Sc8Sn3AsTe4 (R-3m, No. 166) | ML-r2SCAN | interband ε2 (3 eV) 11.0
Y6AlTe5 (C2/m, No. 12) | ML-r²SCAN+rVV10 | lowest plasma frequency 3.52 eV
Ti8Al2Ni5Mo2Pt6 (P3m1, No. 156) | ML-r2SCAN | reflectance (650 nm) 55.9 %
Fm-3m Ir(100) on Fm-3m CdO(100) | ML-r²SCAN+rVV10 with HSE06 band edges (remark: this method failed a lab check) | hole barrier 1.90 eV
BiCa2Zn3Si2 (P3m1, No. 156) | ML-r2SCAN | daylight through a 10 nm film 23.6 %
MnWSe4 (P-6m2) | ML-r²SCAN+rVV10 | log moment slope with log volume 0.38
CaMnTiO4 (Pnma, No. 62) | ML-r²SCAN+U and PBEsol+U | ionic permittivity 9.2
Fr3Sr6EuPd3F24 (P-1, No. 2) | ML-r2SCAN | distance to the next conduction band of its spin 0.89 eV
Na5Lu2Cd3H3F26 (P3m1) | ML-r²SCAN shifted to the HSE06 gap | onset of direct absorption at 1 per μm 4.21 eV
CsY2CuS4 (Cmcm, No. 63) | ML-r2SCAN | strongest infrared line 192 cm-1
YBO2Se (Cmc21, No. 36), substitutional bismuth on the boron site (BiB), in the growth that favours it most | ML-r²SCAN with HSE06 band edges (remark: further charges may be stable) | formation energy with Fermi level at valence band top (charge 0) 2.22 eV
Hf4VC2 (Cmcm, No. 63) | ML-r2SCAN | reflectance (450 nm) 43.5 %
NbV3O10 (P-4m2), (001) surface, from the bulk band edges | ML-r²SCAN+rVV10 | electron affinity 6.20 eV
YAsSe3 (P21/m, No. 11), substitutional oxygen on the arsenic site (OAs), in the growth that favours it most | ML-r²SCAN+rVV10 with HSE06 band edges (remark: further charges may be stable) | formation energy with Fermi level at valence band top (charge -1) 2.22 eV
YBi2O4I (P4/mmm, No. 123) | ML-r2SCAN | hole density of states mass 2.91 m_e
MgZn4S5 (R3m, No. 160), neutral vacant sulfur site (VS), S-rich | ML-r²SCAN+rVV10 | unrelaxed formation energy 4.64 eV